Machine-learning estimates, not calculations

{"formula": "YOF", "sg": "R-3m", "case": "mobile interstitial S carrying total charge -2, rhombohedral", "xc": "surrogate r2SCAN", "migration barrier [eV]": 1.6}
{"formula": "HfO2", "sg": "P21/c", "case": "vanadium migration by the interstitial mechanism, monoclinic, charge +2", "xc": "ML-estimated HSE06", "migration barrier [eV]": 2.91}
{"formula": "Ge", "sg": "Fd-3m", "case": "P migration by the vacancy mechanism, diamond-cubic, on Ge's site, paired with a vacancy of Ge, charge 0", "xc": "ML-HSE06", "migration barrier [eV]": 1.4}
{"formula": "Au", "case": "Au-site Sn with an adjacent Au vacancy, fcc", "xc": "ML-r2SCAN", "migration energy [eV]": 0.78}
{"formula": "CdTe", "sg": "F-43m", "case": "I migration by the vacancy mechanism, zinc-blende, on Te's site, paired with a vacancy of Te, charge +3", "xc": "ML-estimated r2SCAN", "hopping barrier for long-range diffusion [eV]": 1.28}
{"formula": "Si2N2O", "sg": "Cmc21", "case": "B migration by the interstitial mechanism, orthorhombic, charge 0", "xc": "ML-r2SCAN", "migration energy [eV]": 2.06}
{"formula": "SiC", "case": "Cu(Si) diffusing via V(Si) in charge state +1, 3C", "xc": "surrogate r2SCAN", "activation energy for migration [eV]": 4.35}
{"formula": "ZnO", "case": "Mo atom at an interstitial site with charge +1, wurtzite", "xc": "surrogate HSE06", "hopping barrier for long-range diffusion [eV]": 1.06}
{"formula": "Si", "sg": "Fd-3m", "case": "Se migration by the interstitial mechanism, diamond-cubic, charge 0", "xc": "ML-estimated r2SCAN", "activation energy for migration [eV]": 1.36}
{"formula": "TaN", "sg": "P-6m2", "case": "Au_N + V_N complex, WC-type", "xc": "ML-r2SCAN", "migration energy [eV]": 4.95}
{"formula": "θ-Al2O3", "case": "interstitially diffusing Cu in the 0 charge state", "xc": "ML-predicted r2SCAN", "migration energy [eV]": 0.15}
{"formula": "diamond", "case": "-2 state of C-site Ni with an adjacent C vacancy", "xc": "ML-HSE06", "hopping barrier for long-range diffusion [eV]": 6.9}
{"formula": "MoS2", "sg": "P63/mmc", "case": "interstitial Cl atom carrying total charge +1, bulk 2H", "xc": "ML-predicted r2SCAN", "long-range migration barrier [eV]": 0.69}
{"formula": "LaAlO3", "sg": "R-3c", "case": "interstitial Sc in charge state +1, rhombohedral", "xc": "surrogate r2SCAN", "migration barrier [eV]": 1.53}
{"formula": "InGaAs2", "sg": "P-4m2", "case": "selenium migration by the interstitial mechanism, ordered zinc-blende, charge +1", "xc": "ML-estimated r2SCAN", "kinetic barrier to long-range diffusion [eV]": 0.73}
{"formula": "AlAs", "case": "diffusing O interstitials, q = 0, zinc-blende", "xc": "surrogate HSE06", "diffusion barrier [eV]": 2.28}